Approximate values: calculated results with some random noise added.

In approximate HSE06+SOC, the valence band offset (first layer relative to the second layer) associated with the junction between ZnSTe (Te fraction 0.25) and Ge (substrate: GaAs(110)) is about -1.4 eV.
At the approximate HSE06+SOC level, the valence band offset (first layer relative to the second layer) for the junction between GaAsSb (Sb fraction 0.4375) and In0.625Al0.1875Ga0.1875As (substrate: InP(001)) is about 0.47 eV.
Based on approximate HSE06+SOC, the valence band offset (first layer relative to the second layer) for GaAs0.75P0.25/GaAs on GaAs0.875P0.125(001) is estimated at about -0.24 eV.
Here the valence band offset (first layer relative to the second layer) for AlAs/In0.3125Ga0.6875As0.3125P0.6875 on GaAs(001) is given by approximate HSE06+SOC as -0.31 eV.
Property: valence band offset (first layer relative to the second layer); system: ZnTe/InAs on InAs(110); approximate HSE06+SOC value: about -0.30 eV.
If you need the valence band offset (first layer relative to the second layer) for the junction between InAlP (In fraction 0.75) and InGaAs (In fraction 0.25) (substrate: GaAs(001)), approximate HSE06+SOC gives about -0.57 eV.
What does approximate HSE06+SOC give for the valence band offset (first layer relative to the second layer) of In0.5Al0.5As0.9375P0.0625/InAs0.3125P0.6875 on InP(001)? about 0.16 eV.
Applied to the junction between HgZnTe (Hg fraction 0.125) and ZnTe (substrate: ZnTe(110)), approximate HSE06+SOC gives the valence band offset (first layer relative to the second layer) as about 0.18 eV.
The valence band offset (first layer relative to the second layer) that approximate HSE06+SOC assigns to the junction between CdMgS (Cd fraction 0.25) and Ge (substrate: GaAs(110)) is -2.9 eV.
The table lists the approximate HSE06+SOC valence band offset (first layer relative to the second layer) for InP/In0.625Al0.1875Ga0.1875As on InP(001) as -0.46 eV.
In this work, the valence band offset (first layer relative to the second layer) for the junction between β-Al0.5In0.25Ga1.25O3 and β-(Al0.375Ga0.625)2O3 (substrate: β-Al0.5In0.25Ga1.25O3(−201)) (remark: this method failed a lab check: barrier for holes) at the approximate dielectric-dependent hybrid+SOC level is about 0.4 eV.
Checked the approximate HSE06+SOC valence band offset (first layer relative to the second layer) for the junction between Zn0.6875Mg0.3125S0.125Te0.875 and In0.125Al0.5Ga0.375Sb (substrate: GaSb(110)) and got about -0.94 eV.
Checked the approximate HSE06+SOC valence band offset (first layer relative to the second layer) for MgSe/Zn0.5Cd0.5Se on InP(001) and got -0.67 eV.
The approximate HSE06+SOC prediction for the valence band offset (first layer relative to the second layer) of In0.375Ga0.625Sb/In0.5Al0.125Ga0.375Sb on In0.375Ga0.625Sb(110) is about -0.11 eV.
